ML estimates:

junction between GaSb0.375As0.625 and Ge0.875Si0.125, pseudomorphic on Ge(001); ML-HSE06+SOC (remark: this method failed a lab check); valence-band edge of the first layer above that of the second layer 0.0 eV
junction between Ga0.375In0.625Sb and GaSb, pseudomorphic on InAs(001); ML-HSE06+SOC (remark: this method failed a lab check); valence-band edge of the first layer above that of the second layer 0.2 eV
junction between Ga0.1875In0.8125As and Hg0.625Cd0.375S0.875Te0.125, pseudomorphic on InP(001); ML-HSE06+SOC (remark: this method failed a lab check); valence-band edge of the first layer above that of the second layer 0.6 eV
In0.3125Al0.6875N/In0.125Al0.875N on AlN(0001); ML-HSE06+SOC (remark: this method failed a lab check); valence-band edge of the first layer above that of the second layer 0.5 eV